Estimated by a model fitted to DFT

With ML-predicted HSE06, we obtain for the F_C-S_C complex in 4H-SiC a reaction energy gain for F_C(+1) + S_C(+2) → F_C–S_C(+3) of 0.16 eV.